These calculated values have been blurred a little, so none is exact.

Approximate r2SCAN predicts the ΔE<sub>m</sub> for migration in the (1 1 1) plane for Au interstitial migration in CaF<sub>2</sub> (calcium difluoride) (Fm-3m, No. 225, fluorite-type, q=-1) (remark: In r2SCAN a form with the displaced host atom further from the guest, or the host further rearranged, lies up to 0.6 eV below the lowest compact form; The lowest form's or the saddle's largest moves, in the smaller cell and then in HSE06, add up to over 0.8 Å, so HSE06's value is less sure) to be 0.06 eV.
Approximate r²SCAN+rVV10 with HSE06 band edges predicts the conduction band offset E<sub>c</sub>(top layer) − E<sub>c</sub>(bottom layer) for WSeS on PtSe2 to be about 0.01 eV.
For reference, the approximate HSE06 binding energy E<sub>b</sub> ((Al<sub>Si</sub>-Mg<sub>Si</sub>)[-3] formed from Al<sub>Si</sub>[-1] + Mg<sub>Si</sub>[-2], energy cost of separating the pair) for a pair made of Al replacing Si and Mg replacing Si (Al<sub>Si</sub>–Mg<sub>Si</sub>) in beta-trisilicon tetranitride is about -1.8 eV.
Modelling a PtSTe/W<sub>0.25</sub>Mo<sub>0.75</sub>Se<sub>2</sub> van der Waals heterostructure with approximate r²SCAN+rVV10 with HSE06 band edges, one finds that the conduction band offset E<sub>c</sub>(top layer) − E<sub>c</sub>(bottom layer) is -0.22 eV.
For the binding energy E<sub>b</sub> (neutral pair from neutral constituents, energy cost of separating the pair) for a pair made of P replacing Te and a H interstitial (P<sub>Te</sub>–H<sub>i</sub>) in sphalerite zinc telluride, the approximate HSE06 value is about 2.98 eV.
With approximate HSE06, the binding energy E<sub>b</sub> (neutral pair from neutral constituents, energy cost of separating the pair) for Ga on Sn's site next to interstitial H in rutile SnO2 (P42/mnm) is about 3.2 eV.
What does approximate r2SCAN give for the partition energy in AlAs relative to GaAs of Bi_As at the AlAs/GaAs(001) interface (1.56×10¹⁴ atoms/cm²)? 0.38 eV.
